A fitted model's guesses for real and hypothetical materials (not calculations).

VH₂(111) contact on K₃AuO(110) by ML-r2SCAN+rVV10 with HSE06 band edges (remark: this method failed a lab check) => φ_Bp 0.31 eV
ZrN(100) contact on Nb₂O₅(111) by ML-r2SCAN+rVV10 with HSE06 band edges (remark: this method failed a lab check) => φ_Bp 3.80 eV
Im-3m Mo(110) on I4/mcm TlSe(211) by ML-r2SCAN+rVV10 with HSE06 band edges (remark: this method failed a lab check) => φ_Bp 0.33 eV
BaPd(010) contact on SrTa₄O₁₁(101̄2) by ML-r2SCAN+rVV10 with HSE06 band edges (remark: this method failed a lab check) => φ_Bp 4.13 eV
Ti₃SiC₂(0001) contact on Ta₃N₅(001) by ML-r2SCAN+rVV10 with HSE06 band edges (remark: this method failed a lab check) => φ_Bp 2.27 eV
Pt(110) contact on cubic CdS(110) by ML-r2SCAN+rVV10 with HSE06 band edges (remark: this method failed a lab check) => φ_Bp 1.77 eV
R3m NiS(10-11) on Pbam Bi2Al4O9(100) by ML-r2SCAN+rVV10 with HSE06 band edges (remark: this method failed a lab check) => φ_Bp 1.47 eV
SiTe₂(101̄0) contact on NaO(0001) by ML-r2SCAN+rVV10 with HSE06 band edges (remark: this method failed a lab check) => φ_Bp 1.19 eV
MoSi₂(001) contact on MgCl₂(0001) by ML-r2SCAN+rVV10 with HSE06 band edges (remark: this method failed a lab check) => φ_Bp 4.63 eV
Fm-3m Ir(110) on I4/mcm KInTe2(100) by ML-r2SCAN+rVV10 with HSE06 band edges (remark: this method failed a lab check) => φ_Bp 1.18 eV
WB₂(0001) contact on 4H SiC(112̄0) by ML-r2SCAN+rVV10 with HSE06 band edges (remark: this method failed a lab check) => φ_Bp 1.80 eV
Ti₂C(100) contact on ZnSe₂(100) by ML-r2SCAN+rVV10 with HSE06 band edges (remark: this method failed a lab check) => φ_Bp 0.72 eV
MoB(001) contact on LaTaO₄(100) by ML-r2SCAN+rVV10 with HSE06 band edges (remark: this method failed a lab check) => φ_Bp 3.80 eV
Hf(0001) contact on Sr₃P₄(110) by ML-r2SCAN+rVV10 with HSE06 band edges (remark: this method failed a lab check) => φ_Bp 1.01 eV
TiN(100) contact on ferroelectric orthorhombic HfO₂(100) by ML-r2SCAN+rVV10 with HSE06 band edges (remark: this method failed a lab check) => φ_Bp 4.55 eV
Ni₃Se₂(112̄0) contact on NdCuS₂(001) by ML-r2SCAN+rVV10 with HSE06 band edges (remark: this method failed a lab check; 4f levels left out) => φ_Bp 1.11 eV
Tm(101̄0) contact on Ca₂GeO₄(010) by ML-r2SCAN+rVV10 with HSE06 band edges (remark: this method failed a lab check; 4f levels left out) => φ_Bp 4.98 eV
RuO₂(100) contact on As₂O₅(100) by ML-r2SCAN+rVV10 with HSE06 band edges (remark: this method failed a lab check) => φ_Bp 3.28 eV
AuSn(0001) contact on ScBO₃(101̄4), fit 2 by ML-r2SCAN+rVV10 with HSE06 band edges (remark: this method failed a lab check) => φ_Bp 4.27 eV
CrB(111) contact on tetragonal PbTiO₃(210) by ML-r2SCAN+rVV10 with HSE06 band edges (remark: this method failed a lab check) => φ_Bp 2.15 eV
P63/mmc Sm(0001) on I-42d MgSiSb2(100) by ML-r2SCAN+rVV10 with HSE06 band edges (remark: this method failed a lab check; 4f levels left out) => φ_Bp 0.66 eV
P6/mmm YSi2(10-11) on Fm-3m Cs2ZrCl6(110) by ML-r2SCAN+rVV10 with HSE06 band edges (remark: this method failed a lab check) => φ_Bp 4.31 eV
PtSb(101̄0) contact on BaSiN₂(010) by ML-r2SCAN+rVV10 with HSE06 band edges (remark: this method failed a lab check) => φ_Bp 0.47 eV
Ni₃P(100) contact on AlN(101̄0) by ML-r2SCAN+rVV10 with HSE06 band edges (remark: this method failed a lab check) => φ_Bp 2.62 eV
NbGa₃(001) contact on MgO(100) by ML-r2SCAN+rVV10 with HSE06 band edges (remark: this method failed a lab check) => φ_Bp 3.61 eV
Cu(100) contact on Ba₃As₂O₈(0001) by ML-r2SCAN+rVV10 with HSE06 band edges (remark: this method failed a lab check) => φ_Bp 3.43 eV
TaIr₃(111) contact on SrTa₄O₁₁(101̄2) by ML-r2SCAN+rVV10 with HSE06 band edges (remark: this method failed a lab check) => φ_Bp 3.50 eV
PrMg₂(100) contact on RbF(100), fit 2 by ML-r2SCAN+rVV10 with HSE06 band edges (remark: this method failed a lab check; 4f levels left out) => φ_Bp 6.92 eV
hexagonal NbN(101̄1) contact on hexagonal BN(0001), fit 2 by ML-r2SCAN+rVV10 with HSE06 band edges (remark: this method failed a lab check) => φ_Bp 3.83 eV
TiO(001) contact on tetragonal PbTiO₃(100) by ML-r2SCAN+rVV10 with HSE06 band edges (remark: this method failed a lab check) => φ_Bp 2.70 eV
Pt₃Ge(101) contact on AlGa₃N₄(010) [wurtzite (11-20)] by ML-r2SCAN+rVV10 with HSE06 band edges (remark: this method failed a lab check) => φ_Bp 1.88 eV
Ni₃C(101̄4) contact on MgSiAs₂(100) by ML-r2SCAN+rVV10 with HSE06 band edges (remark: this method failed a lab check) => φ_Bp 0.80 eV